Task: estimate the ML-PBEsol result for Ba5RhPd [P42/mnm].
Answer: bulk modulus 17.4 GPa

Task: estimate the ML-r²SCAN result for monoclinic scandium palladium silicide (Sc₃PdSi₃) [C2/m, no. 12].
Answer: ωp 2.40 eV